Surrogate-model predictions

hexagonal Tm (10-10)/tetragonal NbRu (111) interface
functional: ML-predicted r²SCAN+rVV10
work of separation: 4.2 J/m²

cubic CoSi<sub>2</sub> (111)/cubic ZrO<sub>2</sub> (111) interface
functional: ML-predicted r²SCAN+rVV10
remark: this method failed a lab check: work of separation
work of separation: 1.78 J/m²

tetragonal YB<sub>4</sub> (001)/cubic Nb<sub>3</sub>Ge (100) interface
functional: ML-predicted r²SCAN+rVV10
work of separation: 4.53 J/m²

CuZn (110) in contact with Ta-ended ε-Fe2N-type Ta<sub>2</sub>N (0001)
functional: ML-predicted r²SCAN+rVV10
remark: this method has passed no lab check, and failed one on pairs that react
work of separation: 4.18 J/m²

tetragonal Cu<sub>2</sub>CdSiTe<sub>4</sub> (001)/tetragonal Ba<sub>2</sub>ZrO<sub>4</sub> (001) interface
functional: ML-predicted r²SCAN+rVV10
work of separation: 0.81 J/m²

trigonal SnSe<sub>2</sub> (0001)/rhombohedral RbTbS<sub>2</sub> (10-14) interface
functional: ML-predicted r²SCAN+rVV10
work of separation: 0.28 J/m²

P4/mbm Hf3Si2(110) on Pnma MoGe2(101)
functional: ML-predicted r²SCAN+rVV10
work of separation: 3.99 J/m²

orthorhombic MoP<sub>2</sub> (010)/tetragonal LaOF (100) interface
functional: ML-predicted r²SCAN+rVV10
remark: this method failed a lab check: work of separation
work of separation: 0.53 J/m²

cubic K<sub>2</sub>S (110)/cubic ZnAl<sub>2</sub>S<sub>4</sub> (110) interface
functional: ML-predicted r²SCAN+rVV10
work of separation: 0.65 J/m²

Im-3m W(111) on C2/c BiO2(111)
functional: ML-predicted r²SCAN+rVV10
remark: this method failed a lab check: work of separation
work of separation: 6.05 J/m²

TiSi<sub>2</sub> (111) [Fddd]/hexagonal La (0001) interface
functional: ML-predicted r²SCAN+rVV10
work of separation: 2.7 J/m²

Zr (0001) in contact with Ti-ended 211 MAX-type Ti<sub>2</sub>SC (0001)
functional: ML-predicted r²SCAN+rVV10
remark: this method has passed no lab check, and failed one on pairs that react
work of separation: 3.77 J/m²

Pm-3m LaCd(110) on Fm-3m Th(100)
functional: ML-predicted r²SCAN+rVV10
work of separation: 1.75 J/m²

Fm-3m HfN(100) on Cmcm NiB(111)
functional: ML-predicted r²SCAN+rVV10
work of separation: 2.8 J/m²

orthorhombic ScSi (001)/rhombohedral PtCoO<sub>2</sub> (0001) interface
functional: ML-predicted r²SCAN+rVV10
work of separation: 5.67 J/m²

cubic Ir (100)/tetragonal YSi<sub>2</sub> (103) interface
functional: ML-predicted r²SCAN+rVV10
work of separation: 5.42 J/m²

cubic MgPd (111)/cubic HfN (100) interface
functional: ML-predicted r²SCAN+rVV10
work of separation: 2.33 J/m²

Fm-3m Cu(110) on I4/mmm Sm2O2Te(101)
functional: ML-predicted r²SCAN+rVV10
remark: this method failed a lab check: work of separation
work of separation: 1.23 J/m²

hexagonal Cr<sub>2</sub>AlC (10-10)/cubic SrMg (100) interface
functional: ML-predicted r²SCAN+rVV10
work of separation: 1.89 J/m²

rhombohedral PtCoO<sub>2</sub> (11-20)/tetragonal CoPt (001) interface
functional: ML-predicted r²SCAN+rVV10
work of separation: 2.99 J/m²

P4/mmm FePd(101) on Fd-3m LaRh2(110)
functional: ML-predicted r²SCAN+rVV10
work of separation: 3.17 J/m²

hexagonal C (0001)/cubic Na (111) interface
functional: ML-predicted r²SCAN+rVV10
work of separation: 0.59 J/m²

Cmcm YGe3(010) on P6/mmm YSi2(10-10)
functional: ML-predicted r²SCAN+rVV10
work of separation: 2.16 J/m²

hexagonal RhTe (10-11)/cubic AgCl (100) interface
functional: ML-predicted r²SCAN+rVV10
remark: this method failed a lab check: work of separation
work of separation: 0.83 J/m²

P-6m2 ZrTe(10-11) on R-3m RbTmO2(10-14)
functional: ML-predicted r²SCAN+rVV10
remark: this method failed a lab check: work of separation
work of separation: 1.38 J/m²

cubic SrTl (100)/cubic Co<sub>2</sub>FeAl (100) interface
functional: ML-predicted r²SCAN+rVV10
work of separation: 3.04 J/m²

Im-3m Mo(111) on I4/mcm Ta2Si(112)
functional: ML-predicted r²SCAN+rVV10
work of separation: 4.89 J/m²

orthorhombic AgCd<sub>2</sub>GaS<sub>4</sub> (110)/cubic GaN (111)A interface
functional: ML-predicted r²SCAN+rVV10
work of separation: 1.4 J/m²

tetragonal Nb<sub>5</sub>Se<sub>4</sub> (110)/hexagonal YGa<sub>2</sub> (10-11) interface
functional: ML-predicted r²SCAN+rVV10
work of separation: 1.31 J/m²

orthorhombic Pd<sub>3</sub>Te<sub>2</sub> (010)/orthorhombic Ag<sub>3</sub>Sn (100) interface
functional: ML-predicted r²SCAN+rVV10
work of separation: 1.68 J/m²

tetragonal TiH<sub>2</sub> (101)/tetragonal NbGa<sub>3</sub> (001) interface
functional: ML-predicted r²SCAN+rVV10
work of separation: 2.51 J/m²

orthorhombic BiNbO<sub>4</sub> (010)/orthorhombic SrZnO<sub>2</sub> (001) interface
functional: ML-predicted r²SCAN+rVV10
work of separation: 0.57 J/m²